The room-temperature ML-estimated band gap of YInHg₂Te₅ comes to 0.77 electron-volts.
Key facts about NaH₂(BrO₃)₃
• ML-estimated band gap energy: 4.75 electron volts